Fe4CrMoO8 (C2/m) was studied in ML-r2SCAN+U, where its zero point energy equals 67 meV/atom.